| Compound | Symmetry | System | Theory | Remark | Result |
|---|---|---|---|---|---|
| CaPb3/InAlP2(110) | - | - | ML-r2SCAN with HSE06 band edges | this method failed a lab check | Schottky barrier to the conduction band 1.14 eV |
| ZrO2(110) (P2_1/c) on a ZrGe2(010) (Cmcm) substrate | - | - | ML-r2SCAN+rVV10 | this method failed a lab check | W_sep 1.83 J/m² |
| TcAu2Tl5 | No. 2 | (01-1)-oriented surface | ML-r²SCAN | - | work function Φ 3.68 eV |
| P6/mmm NbAu2(10-10) on P-3m1 BaMg2P2(0001) | - | - | ML-r2SCAN+rVV10 with HSE06 band edges | this method failed a lab check | Schottky barrier to the conduction band 0.15 eV |
| CaNiSn | No. 62 | neutral V_Ca center, calcium-rich environment | ML-r²SCAN | - | E_form 2.56 eV |
| copper (Cu) | - | dilute Al impurity | ML-r²SCAN | - | ΔH_sol (elemental solute reference) -0.76 eV |
| CaReB4 | Pbam | (111) surface | ML-RPBE | - | RPBE ΔE_ads(*N) -1.29 eV |
| Si2H2Se3 | No. 169 | - | ML-r²SCAN | - | hole eff. mass 2.92 m_e |
| Ti3Nb6InRh7 | No. 164 | (0001)-oriented surface | ML-r²SCAN | - | work function Φ 4.40 eV |
| ordered HgSn0.5Si0.5As2 | No. 82 | (102)-oriented surface | ML-r2SCAN+rVV10 | - | E_surf 0.64 J/m² |
| InAs0.8125Sb0.1875/GaAs on In0.875Al0.125As(001) | - | - | ML-HSE06 + SOC | this method failed a lab check | ΔE_c (GaAs relative to InAs0.8125Sb0.1875) 0.21 eV |
| TiO2(112) (I4_1/amd) on a Cu(100) (Fm-3m) substrate | - | - | ML-r2SCAN+rVV10 | this method failed a lab check | W_sep 1.09 J/m² |
| BaFeSi3O9 | No. 9 | (13-3)-oriented surface, from the bulk band edges | ML-r2SCAN+U | - | ionization potential (IP) 7.28 eV |
| SiO2(101) (P4_32_12)/Ca3AsN(100) (Pnma) heterojunction | - | - | ML-r2SCAN+rVV10 with HSE06 band edges | - | ΔE_v (SiO2 relative to Ca3AsN) -4.84 eV |
| TiRu/6H-SiC(000-1) | - | - | ML-r²SCAN | - | specific interface energy γ_i 2.38 J/m² |
| La2Y2Cu9Ir4 | No. 160 | - | ML-r²SCAN | - | formation energy per atom -0.37 eV atom⁻¹ |
| TaNiSb2 | No. 62 | - | ML-r²SCAN | - | formation energy per atom -0.15 eV atom⁻¹ |
| Y2TeO6 | No. 121 | - | ML-r²SCAN | - | hole eff. mass 3.7 m_e |
| Al | P63/mmc | dilute Ta solute | ML-r²SCAN | - | ΔH_sol (elemental solute reference) -0.54 eV |
| Nd3GdTh3Pb | No. 166 | - | ML-r²SCAN | - | modulus of elasticity in shear 26.3 GPa |
| Li2SnBr6 | R-3 | - | ML-r²SCAN | - | m_e* 1.16 m_e |
| P-3m1 SnS2(0001) on P3221 SiO2(10-11), fit 2 | - | - | ML-r2SCAN+rVV10 with HSE06 band edges | - | ΔE_v (SnS2 relative to SiO2) 2.56 eV |
| bilayer Tl2Si4O11 | - | - | ML-r2SCAN+rVV10 | this method failed a lab check | work of separation W_sep 0.339 J/m² |
| a-In0.52Ga0.25W0.23O1.845 | - | - | ML-r2SCAN with HSE06's shift | a learned potential made the glass; this method failed a lab check | estimated E_Tauc 3.60 eV |
| AgAlP2O7 | No. 14 | (100)-oriented surface | ML-r²SCAN | - | E_surf 0.76 J/m² |
| Lu3GaSe4S2 | No. 141 | - | ML-r2SCAN+rVV10 | - | incompressibility 61 GPa |
| MgHfN2 | No. 122 | - | ML-r²SCAN | - | optical dielectric constant 5.25 |
| La2O3(01-11) (P-3m1)/CdZnTe2(001) (P-4m2) [zincblende (100)] heterojunction | - | - | ML-r2SCAN+rVV10 with HSE06 band edges | - | ΔE_v (La2O3 relative to CdZnTe2) -2.24 eV |
| Na2TaNbAuSe3 | No. 160 | (11-20)-oriented surface | ML-RPBE | - | RPBE ΔE_ads(*H) -0.37 eV |
| KBaNpSe4 | No. 12 | - | ML-r2SCAN+rVV10 | - | hole eff. mass 2.28 m_e |
| Mn2WSi | No. 225 | (100)-oriented surface | ML-r²SCAN | - | work function Φ 4.08 eV |
| LiGeBO4 | No. 82 | - | ML-r²SCAN | without LO-TO splitting | maximum zone-center phonon frequency (no LO-TO splitting) 995 1/cm |